# Surrogate-model predictions for possibly hypothetical materials (not calculations)

ML-r2SCAN meta-GGA predicts that Hg₂GeO₄ (Pnma, orthorhombic) has an electron mass parallel to the c-axis of 0.36 m_e.

ML-r2SCAN meta-GGA predicts that Sr₄CuNiP₈ (R3, rhombohedral) has a mean-field ordering temperature of 29 K.

ML-r2SCAN+U shifted to the HSE06 gap predicts that BaSi2(AsO4)2 (R-3) has a theoretical maximum power conversion efficiency of a 0.5 μm thick solar cell from direct absorption of 0.0 %.

ML-r2SCAN+U predicts that MnFeHf₂O₆ (C2/c, monoclinic) has a mean-field ordering temperature of 79 K.

ML-r2SCAN+rVV10 with HSE06 band edges gives the Cr_Cd defect in CaCd₄Te₅ (I-4m2, tetragonal) (remark: further charges may be stable) an E_CBM - E(0/-) of 0.42 eV.

ML-r2SCAN meta-GGA gives Mg₂PdRuO₆ (C2/m, monoclinic) a density of 5.32 g/cc.

ML-HSE06 hybrid DFT predicts that Cs₂ThS₃ (Cmcm, orthorhombic) has an estimated direct band gap with SOC of 3.52 eV.

ML-r2SCAN meta-GGA predicts that Zr₅VZn₄ (P4/mmm, tetragonal) has a stiffness coefficient c33 of 140 GPa.

ML-r2SCAN meta-GGA gives La₄Y₂Th₂MnN₉ (P2₁, monoclinic) a TD of 411 K.

ML-r2SCAN meta-GGA predicts that La₃Nb₂C₆ (I4/mmm, tetragonal) has an intensity reflection coefficient at 450 nm of 38.9 %.

ML-r2SCAN meta-GGA gives LaUO₂Cl₂ (P4mm, tetragonal) an electron–LO-phonon coupling constant αe of 2.67.

ML-r2SCAN+rVV10 gives Se₈H₆ClN₃Pd (P-1, triclinic) an energy of cohesion of 3.14 eV per atom.

ML-r2SCAN meta-GGA gives KNa₂GaO₃ (Pmmn, orthorhombic) (evaluated at temperature T = 300 K) a coherence contribution to lattice thermal conductivity in percent of 25.3.

ML-r2SCAN+rVV10 predicts that fluorite-structured BaF₂(111) covered by CoAl(110) (remark: this method failed a lab check) has an adhesion energy Wad (capped at twice the metal's surface energy) of 0.53 J/m².

ML-r2SCAN meta-GGA gives TiGeWCr (P3m1, trigonal) a density of states at the Fermi level of 0.338 per eV per atom.

ML-r2SCAN+rVV10 predicts that Cs₃AsBr₆ (P4₂/m, tetragonal) has an electron mass parallel to the c-axis of 1.05 m_e.

ML-r2SCAN meta-GGA gives Hf₃NiCo₂In₂Pd (Amm2, orthorhombic) a stiffness coefficient c44 of 72.4 GPa.

ML-r2SCAN and HSE06 gives Gd₂Dy₄Be₆Si₃O₂₁ (P3, trigonal) a frequency of the strongest IR mode of 823 cm-1.

ML-r2SCAN meta-GGA gives Pd₂PtGa₈ (C2/m, monoclinic) an elastic modulus (E) of 96 GPa.

ML-r2SCAN+rVV10 shifted to the HSE06 gap gives K₃Bi₆Te₃AtO₁₆ (I-42m, tetragonal) a refractive index extrapolated to infinite wavelength of 2.23.

ML-r2SCAN+U shifted to the HSE06 gap predicts that RhO₂H (Cmcm, orthorhombic) has a long-wavelength birefringence of 0.209.

ML-r2SCAN meta-GGA gives Zr3MoW2C6 (Pmma) an energy of cohesion of 7.56 eV per atom.

ML-r2SCAN meta-GGA gives La3CuO (Pnma) an opaque-surface solar absorptance α_sol of 38.5 %.

ML-r2SCAN+rVV10 predicts that Ge₃Sb₄PbS₁₀ (P2/c, monoclinic) has a specific heat at constant volume at 298 K of 0.338 J/(g K).